thallium(0001)/iridium oxide (110) (rutile structure) / ML-r2SCAN+rVV10 (remark: this method failed a lab check) / work of separation W_sep: 1.92 J/m^2
zinc(0001)/potassium bromide (110) (rock salt structure) / ML-r2SCAN+rVV10 (remark: this method failed a lab check) / work of separation W_sep: 0.34 J/m^2
Cd(0001) on AlN(11−20) (wurtzite structure) / ML-r2SCAN+rVV10 (remark: this method failed a lab check) / work of separation W_sep: 0.90 J/m^2
palladium(001)/B-ended hafnium diboride (0001) (aluminium diboride structure) / ML-r2SCAN+rVV10 (remark: this method failed a lab check) / work of separation W_sep: 4.83 J/m^2
Sr(001) on SrHfO3(001) (orthorhombic perovskite structure) / ML-r2SCAN+rVV10 (remark: this method failed a lab check) / work of separation W_sep: 0.98 J/m^2
gold(111)/Ti-ended Ti₂AlN(0001) (211 MAX structure) / ML-r2SCAN+rVV10 (remark: this method failed a lab check) / work of separation W_sep: 4.45 J/m^2
CuPd(110) on ZrSi(111) (FeB structure) / ML-r2SCAN+rVV10 (remark: this method failed a lab check) / work of separation W_sep: 3.58 J/m^2
tin(100)/zirconia(111) (baddeleyite structure) / ML-r2SCAN+rVV10 (remark: this method failed a lab check) / work of separation W_sep: 0.52 J/m^2
Sn(100) on HfSi2(101) (C49 structure) / ML-r2SCAN+rVV10 (remark: this method failed a lab check) / work of separation W_sep: 1.47 J/m^2
rhodium(111)/calcium titanate (100) (orthorhombic perovskite structure) / ML-r2SCAN+rVV10 (remark: this method failed a lab check) / work of separation W_sep: 1.24 J/m^2
ruthenium(0001)/C-ended Ti₃AlC(001) (antiperovskite structure) / ML-r2SCAN+rVV10 (remark: this method failed a lab check) / work of separation W_sep: 4.59 J/m^2
indium(101)/lithium tantalate (101̄0) (lithium niobate structure) / ML-r2SCAN+rVV10 (remark: this method failed a lab check) / work of separation W_sep: 0.46 J/m^2
Pb(111) on AlF3(11−20) (rhombohedral trifluoride structure) / ML-r2SCAN+rVV10 (remark: this method failed a lab check) / work of separation W_sep: 0.20 J/m^2
rhenium(0001)/ruthenium monosilicide (110) (caesium chloride structure) / ML-r2SCAN+rVV10 (remark: this method failed a lab check) / work of separation W_sep: 4.65 J/m^2
nickel monoaluminide (110)/niobium pentoxide (111) (B-type pentoxide structure) / ML-r2SCAN+rVV10 (remark: this method failed a lab check) / work of separation W_sep: 0.98 J/m^2
vanadium(110)/molybdenum disilicide (001) (molybdenum disilicide structure) / ML-r2SCAN+rVV10 (remark: this method failed a lab check) / work of separation W_sep: 4.85 J/m^2